## ZnTe(110)/ZrGe interface
ML-r²SCAN results
interfacial energy: 0.67 J m-2

## TiAl(101) on YVO4(110) (zircon structure)
ML-r2SCAN+rVV10 with HSE06 band edges results
n-type Schottky barrier height: 0.30 eV

## KFr₂LaS₃ (space group P2₁/m)
ML-r²SCAN results
electronic contribution to the dielectric constant from r2SCAN: 3.88

## LiSc₂AgC₄O₁₂ (space group P2₁3)
ML-r²SCAN results
κL (avg., isotopically pure, 300 K, r2SCAN-BTE): 1.01 W m-1 K-1

## β-Ga₂O₃(100)/NbPt₂ interface
ML-r2SCAN with HSE06 band edges results
remark: this method failed a lab check
n-type Schottky barrier height: 0.62 eV

## β-Ga₂O₃(100)/VPt interface
ML-r²SCAN results
interfacial energy: 0.47 J m-2

## Bi₂GeO₅(110)/trigonal Si₃N₄(101̄0) junction
ML-r2SCAN+rVV10 with HSE06 band edges results
valence band offset of Bi₂GeO₅ with respect to Si₃N₄: -1.13 eV

## 1L-BiOCl supported on TiC(100)
ML-r2SCAN+rVV10 results
work of adhesion W_adh for rigid separation: 0.33 J m-2

## Na₂AuSb (space group Cmcm), Hᵢ, in the growth that favours it most
ML-r2SCAN+rVV10 with HSE06 band edges results
remark: further charges may be stable
defect formation enthalpy with the Fermi energy at midgap: 1.37 eV

## Zn4ZrMn5O16 (space group Cm), (100) surface
ML-r²SCAN results
γ_surf: 0.90 J m-2

## PdCl₄ (space group Fdd2), Hᵢ
ML-HSE06 results
remark: further charges may be stable
E(+/0) - E_VBM: 0.88 eV

## Ca (space group Fm3̄m), single zirconium impurity atom
ML-r²SCAN results
enthalpy of solution from the pure element: 1.13 eV